{"formula": "C11H9NO4", "sg": "P-1", "xc": "ML-DD-r²SCANH with spin-orbit coupling", "estimated band gap [eV]": 4.5}
{"formula": "PbSiO4", "sg": "I-4", "xc": "ML-G0W0 with spin-orbit coupling", "estimated band gap [eV]": 4.4}